Learned estimates of DFT results for possibly hypothetical materials:

Within ML-r2SCAN meta-GGA, the (110) surface of Y2Rh2In (space group Immm, no. 71) is found to have a WF of 3.57 eV.
melt-quenched amorphous Si0.86Nb0.14O1.307N0.508 was studied in ML-r²SCAN+rVV10 (remark: a learned potential made the glass), where its ΔE_form equals -2.32 eV/atom.
Substitutional N on the O site (N_O) in CsSm(CO3)2 (space group C2/c, no. 15) (defect formation energy minimized over growth conditions) was studied in ML-r²SCAN with HSE06 band edges (remark: further charges may be stable), where its ΔHf (EF = E_VBM + Eg/2) equals 2.47 eV.
BaAuIn (space group P-6m2) was studied in ML-r2SCAN meta-GGA, where its plasma frequency equals 4.29 eV.
Within ML-r2SCAN meta-GGA, Zr4Co32Ag3N9 (space group P-4m2, no. 115) is found to have an estimated energy band gap of 0.00 eV.
Within ML-HSE06 + SOC, a Zn0.0625Cd0.9375S0.75Se0.25/Ga0.5In0.5As heterostructure grown on Hg0.5Cd0.5S(110) (remark: this method failed a lab check) is found to have a valence band discontinuity ΔEv (positive if higher in Zn0.0625Cd0.9375S0.75Se0.25) of -1.23 eV.
melt-quenched amorphous Si0.66Al0.22B0.12O0.973N0.571 was studied in ML-r²SCAN+rVV10 (remark: a learned potential made the glass), where its tensile modulus equals 132 GPa.
Within ML-r²SCAN+rVV10 with HSE06 band edges, a film of Hf3AlN(001) on MgAl2Se4(0001) (remark: this method failed a lab check) is found to have an n-type SBH of 0.12 eV.
Within ML-HSE06 + SOC, a Ga0.5In0.5As/Al0.0625Ga0.9375As0.0625Sb0.9375 heterostructure grown on InP(110) (remark: this method failed a lab check) is found to have a valence band discontinuity ΔEv (positive if higher in In0.5Ga0.5As) of -0.81 eV.
Within ML-r2SCAN meta-GGA, the 4H-SiC(0001)–V3Ge interface is found to have an energy per unit interface area of 1.91 J/m².
Ca4ErBi7O16 (space group P-1, no. 2) was studied in ML-r²SCANh, where its ε∞ equals 4.48.
Within ML-r2SCAN meta-GGA, the (001) surface of Ba2PtCuAl4 (space group Amm2, no. 38) is found to have a surface energy γ of 0.71 J/m².
Within ML-r²SCAN+rVV10 with HSE06 band edges, Cs2Se3(010) on a ZrSe2(0001) substrate is found to have a valence band discontinuity ΔEv (positive if higher in Cs2Se3) of 0.16 eV.
Within ML-r²SCAN+rVV10, Ni(111) deposited on Sc2Si2O7(110) (remark: this method failed a lab check) is found to have an interfacial cleavage energy of 1.06 J/m².
Within ML-HSE06 hybrid DFT, Cs2PdF6 (space group Fm-3m, no. 225) is found to have an ε∞ of 2.23.
Ta5Mo2C8 (space group I4/mmm, no. 139) was studied in ML-r2SCAN meta-GGA, where its incompressibility equals 333 GPa.